Surrogate-model predictions

{"formula": "NbGa3(001)/Ba2ZnN2(001) stack", "xc": "ML-r²SCAN+rVV10", "remark": "this method failed a lab check: work of separation", "work of separation [J/m²]": 1}
{"formula": "fcc Co(111)/Nb3Sn(100) stack", "xc": "ML-r²SCAN+rVV10", "work of separation [J/m²]": 3.6}
{"formula": "Mo(110)/Ca2Si(001) stack", "xc": "ML-r²SCAN+rVV10", "remark": "this method failed a lab check: work of separation", "work of separation [J/m²]": 2.3}
{"formula": "TaC(100)/MgB2(10-11) stack", "xc": "ML-r²SCAN+rVV10", "work of separation [J/m²]": 2.1}
{"formula": "Tc(0001)/YPt3(111) stack", "xc": "ML-r²SCAN+rVV10", "work of separation [J/m²]": 4}
{"formula": "Zr2Si(101)/ZnGeN2(010) stack", "xc": "ML-r²SCAN+rVV10", "remark": "this method failed a lab check: work of separation", "work of separation [J/m²]": 3}
{"formula": "Cmcm TaB(010) on I4/mmm Gd2BiO2(103)", "xc": "ML-r²SCAN+rVV10", "work of separation [J/m²]": 2.8}
{"formula": "ZrSi2(001)/Ba2NF(0001) stack", "xc": "ML-r²SCAN+rVV10", "remark": "this method failed a lab check: work of separation", "work of separation [J/m²]": 0.9}